# Estimates from a network trained on simulations for real and hypothetical materials

Crystal	Symmetry	Method	Resistivity–mean free path product along the worst axis [×10⁻¹⁶ Ω m²]
Rh2Mg10Sr	Fmmm	ML-DFT (r2SCAN)	19.0